Surrogate-model predictions

Crystal  Symmetry  Case  Functional  Remark  Result
rhombohedral AlLaO3  -  phosphorus–molybdenum complex (P_{Al}–Mo_{La})  ML-predicted DFT-HSE06  shallow levels aren't counted  transition level above valence band (+4/+3) 2.21 eV
MgO  Fm-3m  interstitial N next to interstitial vanadium (V, which isn't a vacancy)  estimated DFT-HSE06  shallow levels aren't counted  transition level above valence band (+1/0) 4.61 eV
α-GaN  -  oxygen–hydrogen complex (O_{i}–H_{i})  ML-predicted DFT-HSE06  shallow levels aren't counted  transition level above valence band (+1/-1) 2.03 eV
theta-Al2O3  -  sodium–hafnium complex (Na_{Al}–Hf_{Al})  ML-predicted DFT-HSE06  shallow levels aren't counted  transition level above valence band (+1/0) 0.83 eV
hexagonal La2O3  -  strontium–tin complex (Sr_{La}–Sn_{La})  estimated DFT-HSE06  shallow levels aren't counted  transition level above valence band (0/-2) 3.72 eV
zinc-blende CdTe  F-43m  Ag on Cd's site next to C on Te's site  ML-DFT-HSE06  shallow levels aren't counted  transition level above valence band (-2/-3) 0.97 eV
monoclinic HfO2  -  potassium–vacancy complex (K_{i}–V_{O})  surrogate DFT-HSE06  shallow levels aren't counted  transition level above valence band (+1/0) 4.82 eV
monoclinic ZrO2  -  lithium–strontium complex (Li_{i}–Sr_{Zr})  ML-DFT-HSE06  shallow levels aren't counted  transition level above valence band (+1/-1) 1.16 eV